Machine-learning estimates for real and hypothetical materials (not simulated directly):

ML-r2SCAN+rVV10 run on non-crystalline Si12Te63Se25 (remark: a learned potential made the glass) finished: material density = 4.94 g cm⁻³
ML-DFT-r2SCAN run on BaSr3Mg4Si4 (P-3m1), (01-14) surface finished: work function φ = 3.00 eV
ML-DFT-HSE06 run on non-crystalline Ge15Te75Sb10 (remark: a learned potential made the glass) finished: predicted Eg excluding tail states = 1.20 eV
ML-r2SCAN+U run on Ca3V5FeP3O22 (P21) finished: static εr = 14.2
ML-r2SCAN with HSE06 band edges run on TaNi2Ga contact on BP(001) (remark: this method failed a lab check) finished: n-type Schottky barrier = 1.24 eV
ML-DFT-r2SCAN run on Cu6ZnSn (Fm-3m) finished: bulk modulus = 136 GPa
ML-r2SCAN, quasi-harmonic to first order run on Zn3Ta2O8 (Cmce) finished: average linear CTE at 300 K (r2SCAN) = 6.3 ×10⁻⁶ K⁻¹
ML-r2SCAN+rVV10 with HSE06 band edges run on orthorhombic FeP2(001) with a cubic PbS(100) overlayer finished: Ev(film) - Ev(substrate) = 0.38 eV
ML-r2SCAN+rVV10 run on C12H14AgN4O4 (Fdd2) finished: effective mass of a hole (m*h) = 12.2 m₀
ML-r2SCAN+rVV10 run on Y6AgTe3S2 (C2/m) finished: E_form = -1.61 eV/atom
ML-DFT-r2SCAN run on W4Se3S9 (P31c) finished: modulus of elasticity in shear = 21.9 GPa
ML-r2SCAN+rVV10 run on non-crystalline Si0.77Sc0.15W0.08O0.86N0.763 (remark: a learned potential made the glass) finished: E-modulus = 142 GPa
ML-DFT-r2SCAN run on K2MgHfO4(111) slab (P2/m) finished: ionisation energy = 4.00 eV
ML-DFT-HSE06 run on Na2RuO4 (P21/c) finished: electronic contribution to the dielectric constant = 3.45
ML-DFT-r2SCAN run on CuAg2In4(11-3) slab (C2/m) finished: work function φ = 4.15 eV
ML-DFT-r2SCAN run on Sr2AgZn(013) slab (P21/m) finished: surface energy = 0.53 J/m²
an ML model of a learned potential run on non-crystalline 78SiO2-22ZnO (mol%) finished: mass density ρm = 2.47 g cm⁻³
ML-DFT-r2SCAN run on amorphous Ni48Zn39Lu13 oxide (remark: a learned potential made the glass) finished: static relative permittivity = 13.4
ML-r2SCAN+rVV10 run on Pt(100) contact to SnSe monolayer finished: unrelaxed work of separation W_sep = 2.66 J/m²
ML-DFT-HSE06 run on non-crystalline La0.6Sc0.35Ta0.05O0.979N0.381 (remark: a learned potential made the glass) finished: predicted Eg (with band tails) = 3.43 eV
ML-r2SCAN+rVV10 run on Ca3Al2As4(10-1) slab (C2/c) finished: ionisation energy = 4.30 eV
ML-r2SCAN+rVV10 run on non-crystalline Si0.54Bi0.46O0.979N0.527 (remark: a learned potential made the glass) finished: material density = 5.69 g cm⁻³
ML-DFT-r2SCAN run on non-crystalline Al71H29 (density 2.329 g/cm³) (remark: a learned potential made the glass) finished: static relative permittivity = 15.3
ML-r2SCAN+rVV10 with HSE06 band edges run on P42/mnm IrO2(100) on P4/nmm CaHCl(001) (remark: this method failed a lab check) finished: n-type Schottky barrier = 3.44 eV